Surrogate-model predictions

tetragonal Hf$_2$Ge(112) with a monoclinic MoO$_2$(010) overlayer by ML-estimated r2SCAN+rVV10 -> work of separation W$_{sep}$ 3.3 J m-2
orthorhombic NiSi(001) with a tetragonal TaAs(103) overlayer by ML-estimated r2SCAN+rVV10 -> work of separation W$_{sep}$ 2.6 J m-2